# Machine-learning estimates for real and hypothetical materials (not first-principles results)

We ran ML-r2SCAN+rVV10 on a two-layer CaBi₂O₄ slab (remark: this method failed a lab check) and found that its work of separation is 0.36 J/m².